Properties predicted by machine learning:

Formula, Space group, System, Theory, Remark, Result
PrCrTeO6, P-31c, -, ML-r²SCAN, 4f levels left out, estimated VBM–CBM gap 2.83 eV
hexagonal Ca5P3O12F(0001) grown on InSe(0001) (P6_3/mmc), -, -, ML-r2SCAN+rVV10, this method failed a lab check, ideal work of separation 0.27 J/m2
Ir(001) on SnO2-ended BaSnO3(001) (cubic perovskite structure), -, -, ML-r2SCAN+rVV10 with HSE06 band edges, -, n-type SBH 0.39 eV
Hg0.3125Mg0.6875Se0.8125Te0.1875/In0.25Al0.75As0.5625Sb0.4375 on In0.5625Al0.4375As(001), -, -, ML-HSE06+SOC, this method failed a lab check, valence band offset (Hg0.3125Mg0.6875Se0.8125Te0.1875 relative to In0.25Al0.75As0.5625Sb0.4375) -0.91 eV
trigonal TiSe2(0001) grown on tetragonal CuAlTe2(110), -, -, ML-r2SCAN+rVV10, this method failed a lab check, ideal work of separation 0.20 J/m2
Y4BiAsTe2, P2/m, -, ML-r²SCAN, -, room-temperature resistivity 31.4 uOhm cm
Mg2Sn, Fm-3m, "Mg_Sn + Sn_Mg antisite pair, charge: 0", ML-r²SCAN, -, close anti-site pair energy 3.46 eV
CsScTeSe, P-3m1, -, ML-HSE06, -, estimated VBM–CBM gap 1.36 eV
Ag2GeS3, Cc, -, ML-r²SCAN, -, hole effective mass mh* 1.26 m0
K4Ba6Ca3S11, I4_1cd, -, ML-r2SCAN and r2SCAN+rVV10, -, high-frequency dielectric constant 4.05
B23C18N23, Cm, -, ML-r²SCAN, -, "average lattice thermal conductivity κL at room temperature without isotope scattering (Boltzmann transport equation, r2SCAN) 115 W m-1 K-1"
"amorphous Y–Zr–La–O–N (14.5 at.% Y, 12.9 at.% Zr, 11.8 at.% La, 51.7 at.% O and 9.1 at.% N)", -, -, ML-r2SCAN+rVV10, a learned potential made the glass, density (d) 5.55 g/cc
monolayer h-BN on Nb2CS2, -, -, ML-r2SCAN+rVV10, -, energy per unit area to separate the interface into unrelaxed slabs 0.30 J/m2
Mg2SiO4, Fd-3m, interstitial Na, "an ML model of the study of a defect (r2SCAN, against HSE06's band edges, with one trapped carrier's self-interaction removed)", further charges may be stable, "formation energy of the defect with the Fermi level at mid-gap, under growth conditions that favour it 4.80 eV"
Ra2NF, R-3m, -, ML-r²SCAN, -, high-frequency dielectric constant 5.16
NbO on β-Ga2O3(001), -, -, ML-r2SCAN with HSE06 band edges, this method failed a lab check, n-type SBH 0.16 eV
amorphous GeSiSbSe (atomic ratio Ge:Si:Sb:Se = 24:18:12:46), -, -, ML-HSE06, a learned potential made the glass, estimated Eg excluding tail states 1.83 eV
"amorphous Nb–Si–Ti–O (16.8 at.% Nb, 9.8 at.% Si, 4 at.% Ti and 69.5 at.% O)", -, -, ML-r2SCAN+rVV10, a learned potential made the glass, density (d) 3.51 g/cc
Li3MgH5, I4/mcm, -, ML-HSE06, -, high-frequency dielectric constant 3.43
Ca2ZrTiAs4, P2/m, -, ML-r²SCAN, -, heat of formation -1.28 eV atom⁻¹
Ga2AsP(110) with a ScRh overlayer, -, -, ML-r²SCAN, -, interface energy per unit area 0.43 J/m2
InBe2BiTe, Pnma, -, ML-HSE06+D3, -, heat of formation -0.02 eV atom⁻¹
scheelite-type AgReO4, -, -, ML-r²SCAN, -, static k value 8.6
La4PdPt3, Pmm2, -, ML-r²SCAN, -, heat of formation -1.17 eV atom⁻¹
GdNiO4, C2/c, absolute temperature 300 K, ML-r²SCAN, -, monoisotopic lattice thermal conductivity 9.8 W m-1 K-1
Ba3MgSe4, Cmmm, absolute temperature 300 K, ML-r2SCAN+rVV10, -, monoisotopic lattice thermal conductivity 1.19 W m-1 K-1
a-P0.8Hf0.2O2.4/4H-SiC, -, -, ML-r2SCAN with hybrid band edges, a learned potential made the glass; this method failed a lab check, ΔEc (P0.8Hf0.2O2.4 minus 4H-SiC) 4.10 eV
NiAl3Ge3, Cmcm, -, ML-r²SCAN, -, intraband plasma frequency 4.75 eV
Zn15Cd5Te16Se3S, Pm, -, ML-r²SCAN, -, high-frequency dielectric constant 7.41
Pd3B, P6_322, (0001) slab, ML-r2SCAN+rVV10, -, workfunction 4.99 eV
cubic Na(100) grown on TiO2(101) (P4_2/mnm), -, -, ML-r2SCAN+rVV10, this method failed a lab check, ideal work of separation 1.03 J/m2
"amorphous Y–Si–Ti–O (19.4 at.% Y, 15.4 at.% Si, 1.8 at.% Ti and 63.4 at.% O)", -, -, ML-r²SCAN, a learned potential made the glass, formation energy per atom (ΔEf) -3.42 eV atom⁻¹